Estimates from a network trained on simulations (not first-principles results)

When a neutral vacancy on the boron sublattice (V_B) in Ni15CrZr2B6 (space group Immm) (B-rich conditions) is calculated with ML-r²SCAN, the E_form is 1.7 eV.